Crystal, Space group, Functional, Formation energy [eV per atom]
AlHfN₂, "P4/mmm, no. 123", ML-DFT (r2SCAN), -1.31
Ca34H30Hf4O2, P-1, ML-r2SCAN+rVV10, -0.59
ZrTaSi₂SnGe, "P1, no. 1", ML-DFT (PBEsol), -0.47
Sm₂MgZrO₆, "P2₁/c, no. 14", ML-DFT (r2SCAN), -3.61